Every entry in this file is a machine-learned estimate of what the listed functional would return, not a calculated or measured result. Some random noise has been added.

ML-predicted r2SCAN meta-GGA predicts the interfacial work of separation (both surfaces relaxed, impurity retained by the one that binds it more strongly) for Al(111) on TaSi2(11-21) with 5.2e14 atoms/cm² of nitrogen trapped beneath the film (remark: not checked against measurements) to be 1.87 J/m2.
Here the segregation energy (best interface site versus semiconductor bulk, negative values favour pile-up) for one sulfur atom in an interstitial position at the interface of Mo3Si on Ge(001) (remark: an idealized interface) is given by ML-predicted r2SCAN meta-GGA as -2.2 eV.
ML-predicted HSE06 hybrid DFT puts the incremental interstitial binding energy for Si containing the chromium interstitial attached to the vacancy-centred N2V cluster (remark: all defects neutral) at about 1.9 eV.
For the interface between Os(0001) and VB(111) containing nitrogen at a coverage of 0.44 ML (remark: this method has passed no lab check, and failed one on pairs that react), ML-predicted r2SCAN+rVV10 gives the work of separation (relaxed separated slabs minus the joined interface, per unit area, with the impurity on its preferred side) as 3.5 J/m2.
Evaluating the segregation energy per atom (most stable interface position minus a position inside the semiconductor) for an interface between NiSi and Ge(111) containing an extra tantalum atom between lattice sites (remark: an idealized interface) with ML-predicted r2SCAN meta-GGA gives -3.19 eV.
For a system consisting of the Mg_Ge substitutional defect placed at the LaSi-on-Ge(110) interface (remark: an idealized interface), the ML-predicted r2SCAN meta-GGA segregation energy (best interface site versus semiconductor bulk, negative values favour pile-up) is -1.1 eV.
In this work, the binding energy (positive if they attract) (between neutral defects) for a defect pair of a Br-for-Si substitution and an In-for-Si substitution in zinc-blende Si0.5Ge0.5 (F-43m, compositionally ordered alloy) at the ML-predicted HSE06 hybrid DFT level is about 1.25 eV.
Applied to the vacancy-centred Al2V cluster in diamond cubic Si after capturing an extra hafnium atom between lattice sites, ML-predicted HSE06 hybrid DFT gives the trap binding energy (last interstitial only, all species neutral, positive if trapped) as 2.3 eV.
For the pair binding energy (energy cost of separating the pair) for neutral pair from neutral constituents of a P dopant on an O site neighboring Pd at an interstitial site in alpha-Al2O3, ML-predicted HSE06 hybrid DFT yields 5.6 eV.
[ML-predicted HSE06 hybrid DFT] The pair binding energy (> 0 is attractive) for neutral pair from neutral constituents for Cd on Si's site next to interstitial C in zinc-blende SiGe (F-43m, an ordered alloy) is about 0.7 eV.
For substitutional Mo paired with Al at an interstitial site (Mo_Si–Al_i) in diamond cubic silicon, ML-predicted HSE06 hybrid DFT gives the binding energy of the complex (neutral pair from neutral constituents, positive means attraction) as about 2.4 eV.
